Rough figures, taken from calculations and perturbed at random.

The E_seg per defect for a (10-15) grain boundary in ruthenium where C occupies void 3 and O replaces the host atom at the compressed site, according to approximate r²SCAN (Ansatz, on a learned potential's structure, mesh ang: 32), is -1.13 eV.
Our approximate r2SCAN meta-GGA estimate of the E_seg per defect for the Ru grain boundary on (20-21) with its loosely packed Ru atom replaced by C is about 1.1 eV.
For a system consisting of the C-decorated (11-23) grain boundary of Ru (interstitial site no. 1), the approximate r2SCAN meta-GGA E_seg per defect is -1.33 eV.
Q: What is the approximate r2SCAN meta-GGA E_seg per defect for the Si-doped Ir Σ7(123) grain boundary (structure II, interstitial position 3)? A: about -1.7 eV.
Here the E_seg per defect for a Σ = 19 (331) copper grain boundary with a substitutional sulfur solute on the compact site is given by approximate r2SCAN meta-GGA as about -0.42 eV.
